amorphous 51.2SiO2·19Y2O3·29.8GeO2 by ML-r2SCAN+rVV10 (remark: a learned potential made the glass) -> Young's modulus (Y) 80 GPa
amorphous 38.5SiO2·34.2TiO2·20.3ZrO2·7Al2O3 by ML-r2SCAN+rVV10 (remark: a learned potential made the glass) -> Young's modulus (Y) 93 GPa
amorphous Nb51Ni49 oxynitride with 50% N by ML-r2SCAN+rVV10 (remark: a learned potential made the glass) -> Young's modulus (Y) 121 GPa
amorphous Si65Pd23Ge8Y4 oxide by ML-r2SCAN+rVV10 (remark: a learned potential made the glass) -> Young's modulus (Y) 62 GPa
amorphous Bi60Pb40 oxide by ML-r2SCAN+rVV10 (remark: a learned potential made the glass) -> Young's modulus (Y) 30.8 GPa
amorphous B62H38 (density 1.839 g/cm³) by ML-r2SCAN+rVV10 (remark: a learned potential made the glass) -> Young's modulus (Y) 168 GPa
amorphous 62.7ZrO2·29.2HfO2·8.1Ta2O5 by ML-r2SCAN+rVV10 (remark: a learned potential made the glass) -> Young's modulus (Y) 136 GPa
amorphous Zr28B72 (density 1.972 g/cm³) by ML-r2SCAN+rVV10 (remark: a learned potential made the glass) -> Young's modulus (Y) 203 GPa